Please note that all values here are machine-learned estimates of the indicated method's results, not actual calculations or measurements. Some random noise has been added.

ML-predicted HSE06 puts the interstitial binding energy (relative to the existing neutral cluster and a distant neutral interstitial, positive if bound) for an extra Co atom between lattice sites held at a vacancy whose nearest neighbours include two Si in Ge at 4.20 eV.
The ML-predicted HSE06 number for the trap binding energy (last interstitial only, all species neutral, positive if trapped) of Si (Fd-3m) containing an interstitial Ti atom attached to the TeV complex is 3.0 eV.
The ML-predicted HSE06 value of the neutral binding energy (referenced to the two isolated neutral defects, positive if pairing is favoured) for the nearest-neighbour pair of a single Sb atom replacing Ge and Zr substituting for Ge in germanium is about 1.6 eV.
Q: What is the ML-predicted HSE06 trap binding energy (last interstitial only, all species neutral, positive if trapped) for an interstitial Sc atom held at a vacancy decorated with four Zn on adjacent substitutional sites in Si (Fd-3m)? A: 2.1 eV.
As for germanium containing F on the Ge sublattice and W occupying one Ge site as nearest neighbours, the binding energy (drop in energy from two distant neutral defects to one neutral pair) with ML-predicted HSE06 comes out at 1.9 eV.
Question: For a pair of adjacent defects in SiGe (F-43m) comprising a single Co atom replacing Ge and an interstitial Co atom, what is the binding energy (neutral pair relative to its separate neutral parts, positive if bound) in ML-predicted HSE06? Answer: 1.8 eV.
If ML-predicted HSE06 is used for silicon with substitutional N sitting right next to O at an interstitial site, the resulting binding energy (separated minus paired, all defects neutral) is 1.2 eV.
The value we adopt for the ML-predicted HSE06 stepwise interstitial binding energy of the defect in Ge (Fd-3m) made by adding an extra B atom between lattice sites to a single Be4V defect (remark: all defects neutral) is 2.04 eV.
In the ML-predicted HSE06 description of a complex of a single Mn interstitial and substitutional vanadium on the Ge site at nearest-neighbour separation in SiGe (remark: all defects neutral), the binding energy is about 2.1 eV.
Checked the ML-predicted HSE06 total binding energy for a dopant-vacancy complex of composition Se3SiV in germanium (remark: all defects neutral) and got about 6.35 eV.
In ML-predicted HSE06, the pairing energy (isolated neutral defects minus neutral pair, positive if bound) associated with one Ru atom in an interstitial position and Zr occupying one Ge site side by side in SiGe, ordered as zinc blende (the real alloy is random) is 2.2 eV.
For a vacancy decorated with two Sn on adjacent substitutional sites in Ge with interstitial Ag attached, ML-predicted HSE06 gives the capture energy (drop in energy on adding one neutral interstitial to the neutral cluster) as 3.0 eV.
Within the ML-predicted HSE06 approximation, the pair binding energy (neutral charge states, negative if unbound) for La substituting for Ge next to one F atom in an interstitial position in germanium takes the value 1.8 eV.
Note on the S_Si substitutional defect and one Y atom in place of a host Si atom side by side in SiGe, ordered as zinc blende (the real alloy is random): pairing energy (isolated neutral defects minus neutral pair, positive if bound) with ML-predicted HSE06 is about 1.2 eV.
As for one S atom in an interstitial position and the Zn-on-Ge substitution on neighbouring sites in SiGe, the neutral-pair binding energy with ML-predicted HSE06 comes out at about 1.33 eV.
Within the ML-predicted HSE06 approximation, the pair binding energy (neutral charge states, negative if unbound) for SiGe, ordered as zinc blende (the real alloy is random) containing B on the Si sublattice and Nb at a site normally held by Ge as nearest neighbours takes the value 1.4 eV.
The interstitial-to-cluster binding energy obtained with ML-predicted HSE06 for the defect in Ge (Fd-3m) made by adding an interstitial Cr atom to a complex of one vacancy and three Zn on adjoining lattice sites (remark: all defects neutral) is 1.47 eV.
Based on ML-predicted HSE06, the neutral complex binding energy for O at an interstitial site adjacent to S at a site normally held by Si in SiGe is estimated at 0.9 eV.
